Calculated results with some random noise added

* monoclinic HfO$_{2}$ (P2$_{1}$/c), $\mathrm{Ar_{i}}$ diffusion, neutral charge state: approximate r2SCAN (1 0 0) in-plane migration barrier 2.65 eV
* bixbyite In$_{2}$O$_{3}$ (Ia$\bar{3}$), In-vacancy-assisted migration of In-site Ti, 2- charge state: approximate r2SCAN (remark: The lowest form's or the saddle's largest moves, in the smaller cell and then in HSE06, add up to over 0.8 Å, so HSE06's value is less sure) E$_{m}$ (3D) 2.54 eV
* Sc2O3 (Ia-3), Ga migration by the vacancy mechanism, bixbyite, on Sc's site, paired with a vacancy of Sc, charge -3: approximate r2SCAN E$_{m}$ (3D) 2 eV
* α-quartz SiO$_{2}$ (P3$_{2}$21), $\mathrm{Ga_{i}}$ diffusion, 3+ charge state: approximate r2SCAN migration energy along [0 0 1] 0.2 eV
* WS2 (P63/mmc), Co migration by the interstitial mechanism, bulk 2H, charge +1, unpaired electrons: 2: approximate HSE06 (0 0 1) in-plane migration barrier 0.12 eV
* diamond-cubic C (Fd$\bar{3}$m), C-vacancy-assisted migration of C-site Se, neutral charge state: approximate r2SCAN (remark: r2SCAN's barrier changed by +0.40 eV from the smaller supercell to the larger, so it may not be converged in the cell's size; The program warned of excitonic_instability at the lowest form or on the highest hop, so an electronic state may not be the lowest; At the highest saddle the closed shell isn't the lowest electronic state) E$_{m}$ (3D) 9.09 eV
* rutile GeO$_{2}$ (P4$_{2}$/mnm), O-vacancy-assisted migration of O-site C, neutral charge state, unpaired electrons: 2: approximate r2SCAN (remark: In HSE06 the form with 0 unpaired electrons is 0.08 eV lower, and its own barrier is 2.84 eV) E$_{m}$ (3D) 2.29 eV
* BN (F-43m), Fe migration by the interstitial mechanism, zinc-blende, charge +2: approximate r2SCAN (remark: At the highest saddle the closed shell isn't the lowest electronic state) E$_{m}$ (3D) 3.17 eV
* 4H-SiC (P6$_{3}$mc), $\mathrm{He_{i}}$ diffusion, neutral charge state: approximate r2SCAN (0 0 1) in-plane migration barrier 2.16 eV
* diamond-cubic Ge (Fd$\bar{3}$m), $\mathrm{K_{i}}$ diffusion, 1+ charge state: approximate r2SCAN E$_{m}$ (3D) 1.11 eV
* orthorhombic Si$_{2}$N$_{2}$O (Cmc2$_{1}$), $\mathrm{Hf_{i}}$ diffusion, 2+ charge state, unpaired electrons: 2: approximate r2SCAN migration energy along [0 0 1] 1.23 eV
* orthorhombic YF$_{3}$ (Pnma), $\mathrm{H_{i}}$ diffusion, 1+ charge state: approximate HSE06 (0 1 0) in-plane migration barrier 0.42 eV